| Crystal | Method | Remark | Average bond distance [Å] |
|---|---|---|---|
| melt-quenched amorphous Fe83B11Zr6 | ML-r²SCAN | a learned potential made the glass | 2.566 |
| melt-quenched amorphous Zr49Nb23Ti21Si7 | ML-r²SCAN | a learned potential made the glass | 3.075 |
| glassy Te79Ta12Sn9 | ML-r2SCAN+rVV10 | a learned potential made the glass | 2.833 |
| glassy ZrO2/Al2O3-doped Y2O3 (11.3 mol% ZrO2 and 5.7 mol% Al2O3) | ML-r2SCAN+rVV10 | a learned potential made the glass | 2.255 |
| melt-quenched amorphous Ta86Mo8Nb6 | ML-r²SCAN | a learned potential made the glass | 2.985 |
| glassy TiO2-ZrO2-SiO2 (24 mol% ZrO2 and 19 mol% SiO2, balance TiO2) | ML-r2SCAN+rVV10 | a learned potential made the glass | 1.946 |
| amorphous Nb59Mg34P7 oxide | ML-r2SCAN+rVV10 | a learned potential made the glass | 1.968 |
| glassy O77H23 (mass density 2.361 g cm⁻³) | ML-r2SCAN+rVV10 | a learned potential made the glass | 1.674 |
| glassy Sc0.61Hf0.22W0.17O1.16N0.47 | ML-r2SCAN+rVV10 | a learned potential made the glass | 2.095 |
| amorphous Zn49Ge20W18Al13 oxide | ML-r2SCAN+rVV10 | a learned potential made the glass | 1.893 |
| melt-quenched amorphous Cu27Si26Zn24Zr23 | ML-r²SCAN | a learned potential made the glass | 2.756 |
| glassy Si74Sb21As5 | ML-r2SCAN+rVV10 | a learned potential made the glass | 2.494 |
| glassy P55Co40H5 (mass density 2.496 g cm⁻³) | ML-r2SCAN+rVV10 | a learned potential made the glass | 2.130 |
| amorphous Si57Zr18La13Fe12 oxynitride with 41% N | ML-r2SCAN+rVV10 | a learned potential made the glass | 2.013 |
| glassy Ge52Si25Te17Ga6 | ML-r2SCAN+rVV10 | a learned potential made the glass | 2.493 |
| glassy Co51B49 | ML-r²SCAN | a learned potential made the glass | 2.222 |
| glassy Na2O-Ta2O5-Sc2O3 (42 mol% Ta2O5 and 14 mol% Sc2O3, balance Na2O) | ML-r2SCAN+rVV10 | a learned potential made the glass | 2.178 |
| glassy S39Si38Se23 | ML-r2SCAN+rVV10 | a learned potential made the glass | 2.213 |
| glassy B47Fe44Ta9 | ML-r²SCAN | a learned potential made the glass | 2.344 |
| glassy Ta2O5-ZrO2-TiO2 (36 mol% ZrO2 and 20.1 mol% TiO2, balance Ta2O5) | ML-r2SCAN+rVV10 | a learned potential made the glass | 2.007 |
| glassy Al2O3-MgO (47.1 mol% Al2O3, balance MgO) | ML-r2SCAN+rVV10 | a learned potential made the glass | 1.880 |
| amorphous Al45W33Y17Cu5 oxynitride with 49% N | ML-r2SCAN+rVV10 | a learned potential made the glass | 2.024 |
| glassy In2O3-SnO2-ZnO-MgO (26.7 mol% ZnO, 21.2 mol% In2O3 and 10.9 mol% MgO, balance SnO2) | ML-r2SCAN+rVV10 | a learned potential made the glass | 2.087 |
| glassy Te62Se25Nb13 | ML-r2SCAN+rVV10 | a learned potential made the glass | 2.680 |